Machine-learning estimates, not calculations

When a vacancy of O next to interstitial vanadium (V, which isn't a vacancy) in monoclinic HfO2 (P21/c) is calculated with ML-estimated DFT-HSE06, the binding energy (positive if they attract) (v_O(+2) + vanadium_i(+1) → v_O–vanadium_i(+3)) is 0.3 eV.
When Zn on the Si sublattice adjacent to the Al_Si substitutional defect in α-quartz SiO2 (P3221) is calculated with surrogate HSE06, the binding energy in the neutral charge state is 1.19 eV.
We ran surrogate HSE06 on the I_O-W_Hf complex in Hf0.5Zr0.5O2 in hafnia's polar orthorhombic form, with Hf and Zr in alternate (001) planes (remark: shallow levels aren't counted) and found that its CBM-referenced depth of ε(+7/+5) is 5.33 eV.